# Predictions of a model fitted to DFT for possibly hypothetical materials

crystal  symmetry  case  functional  remark  result
PtNb2Al4  I4/mmm  -  ML-r2SCAN  -  predicted band gap 0.00 eV
Mg4 O3 S1  I-42m  at 300 kelvin  ML-r2SCAN  -  isotopically pure lattice thermal conductivity 29.4 W/(m K)
ZrO2 with an AuCo metal gate  -  -  ML-r2SCAN  a learned potential made the glass  unrelaxed work of separation 0.76 J/m²
Sr4Al7GaC8 (strontium aluminum gallium carbide)  P-1  -  ML-HSE06, on the structure from r2SCAN  -  electronic permittivity in HSE06 7.45
Cu3Ni2HgF16  P1  at 300 K  ML-r2SCAN+U  -  isotopically pure lattice thermal conductivity 2.69 W/(m K)
Cd1 P1 Sb1 Sn1  Cc  Cd-site La (La_Cd)  an ML model of the study of a defect (r2SCAN+rVV10, against HSE06's band edges)  further charges may be stable  defect's formation energy in mid-gap, under the growth that favours it 1.96 eV
Ba2YGaTe5 (barium yttrium gallium telluride)  Cmc21  -  ML-r2SCAN  -  hole mass 0.75 m_e
Mn8AlNPt6  Cmcm  (110) surface  ML-r2SCAN  -  surface energy 1.73 J/m2